Surrogate-model predictions

## Fm-3m ThP(100)/I41/a BaMoO4(001) junction
ML-r2SCAN+rVV10 results
remark: this method failed a lab check: work of separation
interfacial work of separation: 1.3 J/m^2

## F-43m TiCoSb(100) on R-3m LiRhO2(10-14)
ML-r2SCAN+rVV10 results
interfacial work of separation: 2.5 J/m^2

## Fd-3m MgIn2S4(100) on I4/mmm Sr2TiO4(001)
ML-r2SCAN+rVV10 results
interfacial work of separation: 0.6 J/m^2

## Sc(0001)/Y2SiO5(001) interface
ML-r2SCAN+rVV10 results
remark: this method failed a lab check: a work of adhesion's change between two substrates
interfacial work of separation: 1.6 J/m^2

## Im-3m Nb(100)/P63/mmc MoTe2(0001) junction
ML-r2SCAN+rVV10 results
remark: this method failed a lab check: work of separation
interfacial work of separation: 1.5 J/m^2

## Fm-3m HoN(100) on I4/mmm Na2HgO2(110)
ML-r2SCAN+rVV10 results
interfacial work of separation: 0.8 J/m^2

## Cmcm YGe3(010)/Cmcm ZrGe2(010) junction
ML-r2SCAN+rVV10 results
interfacial work of separation: 3.7 J/m^2

## P4/mmm Sr2Nb5O9(001)/Fm-3m PbSe(110) junction
ML-r2SCAN+rVV10 results
remark: this method failed a lab check: work of separation
interfacial work of separation: 0.9 J/m^2

## Pm-3n Mo3Ge(100)/Fm-3m LaTe(100) junction
ML-r2SCAN+rVV10 results
interfacial work of separation: 1.9 J/m^2

## Fe(110)/WO3(010) interface
ML-r2SCAN+rVV10 results
remark: this method failed a lab check: a work of adhesion's change between two substrates
interfacial work of separation: 1.5 J/m^2

## I4/mcm Ta2Si(211)/Immm Ti3B4(001) junction
ML-r2SCAN+rVV10 results
interfacial work of separation: 3.4 J/m^2

## Pm-3n Nb3Sn(110)/Fm-3m NdTe(100) junction
ML-r2SCAN+rVV10 results
interfacial work of separation: 2.2 J/m^2

## I4/mcm W2B(001)/Fm-3m Ir(110) junction
ML-r2SCAN+rVV10 results
interfacial work of separation: 6.5 J/m^2

## I4/mmm La2O2Te(101)/P-3m1 La2O3(0001) junction
ML-r2SCAN+rVV10 results
interfacial work of separation: 0.7 J/m^2

## Fd-3m LaRu2(110)/R-3m Sb(0001) junction
ML-r2SCAN+rVV10 results
interfacial work of separation: 2.2 J/m^2

## P4/mmm NbIr(100) on Cmcm TlI(010)
ML-r2SCAN+rVV10 results
remark: this method failed a lab check: work of separation
interfacial work of separation: 1.3 J/m^2

## I4/mcm Cr5B3(101)/P4/mmm FePt(001) junction
ML-r2SCAN+rVV10 results
interfacial work of separation: 5.7 J/m^2

## Cmcm SrSn(001) on Pm-3m TiRu(100)
ML-r2SCAN+rVV10 results
interfacial work of separation: 2.5 J/m^2

## P4/nmm PaAs2(001)/R3m NiS(10-11) junction
ML-r2SCAN+rVV10 results
interfacial work of separation: 1.5 J/m^2

## Fm-3m DyH2(111)/P63/mmc Ru(10-11) junction
ML-r2SCAN+rVV10 results
interfacial work of separation: 3.2 J/m^2

## I4/mmm VNi3(112) on P-3m1 HfTe2(0001)
ML-r2SCAN+rVV10 results
interfacial work of separation: 1.4 J/m^2

## P6/mmm CoSn(10-10)/P-4m2 InGaP2(001) [zincblende (100)] junction
ML-r2SCAN+rVV10 results
remark: this method failed a lab check: work of separation
interfacial work of separation: 1.8 J/m^2

## I4/mmm Rb2HgO2(001) on I41/amd TiO2(112)
ML-r2SCAN+rVV10 results
interfacial work of separation: 0.3 J/m^2

## P6/mmm TaB2(10-11)/Imma Zn2SnO4(010) [spinel (110)] junction
ML-r2SCAN+rVV10 results
remark: this method failed a lab check: work of separation
interfacial work of separation: 2.7 J/m^2

## P21/m Nb2Se3(10-1)/Fm-3m ScS(100) junction
ML-r2SCAN+rVV10 results
interfacial work of separation: 0.7 J/m^2

## P63mc Ru7B3(0001)/Fm-3m Xe(111) junction
ML-r2SCAN+rVV10 results
remark: this method failed a lab check: work of separation
interfacial work of separation: 0.4 J/m^2

## Fm-3m HoTe(100)/F-43m NbRuSb(110) junction
ML-r2SCAN+rVV10 results
remark: this method failed a lab check: work of separation
interfacial work of separation: 1.8 J/m^2

## P63/mmc Tc(0001)/Pbcn W2C(101) junction
ML-r2SCAN+rVV10 results
interfacial work of separation: 5 J/m^2

## Pc Ag2ZnSiS4(010)/Pmn21 Cu2CdSiS4(010) junction
ML-r2SCAN+rVV10 results
interfacial work of separation: 0.8 J/m^2

## Fd-3m HfMo2(111)/Fm-3m PtIn2(110) junction
ML-r2SCAN+rVV10 results
interfacial work of separation: 3.2 J/m^2

## P63/mmc WB2(0001)/Fm-3m TiC(100) junction
ML-r2SCAN+rVV10 results
interfacial work of separation: 4.7 J/m^2

## Cmcm Gd3NbO7(100)/F-43m AlSb(110) junction
ML-r2SCAN+rVV10 results
interfacial work of separation: 1.6 J/m^2